Machine-learning estimates, not calculations

compound & symmetry & system & functional & pair binding energy (energy cost of separating the pair) for $\mathrm{P_{Si}}^{+}$ + $\mathrm{Li_{i}}^{+}$ ⇌ ($\mathrm{P_{Si}}$–$\mathrm{Li_{i}}$)$^{2+}$ [eV] \\
\hline
4H-silicon carbide & P6$_{3}$mc & P–Li complex ($\mathrm{P_{Si}}$–$\mathrm{Li_{i}}$) & ML-predicted DFT-HSE06 & -0.43 \\